ML-r2SCAN gives a dilute Cu solute in Mo a solution enthalpy referenced to the pure solute element of 1.12 eV.
ML-r2SCAN predicts that the (101) face of monoclinic Si5TiPt5 (space group C2/m, no. 12) has a surface energy γ of 1.36 J m-2.